Machine-learning estimates, not calculations

Compound, Theory, Work per unit area to separate the interface into two free surfaces [J/m2]
Re(10-11) [P6_3/mmc] on a MoO2(10-1) [P2_1/c] substrate, estimated r²SCAN+rVV10, 3.6
Mo2N(001) [I4_1/amd] on a Mo3Al2C(100) [P4_132] substrate, estimated r²SCAN+rVV10, 4.4
Ta(110) [Im-3m] on a Cu3Au(100) [Pm-3m] substrate, estimated r²SCAN+rVV10, 4.5
CdCN2(01-12) [R-3m] on a NdN(100) [Fm-3m] substrate, estimated r²SCAN+rVV10, 1.1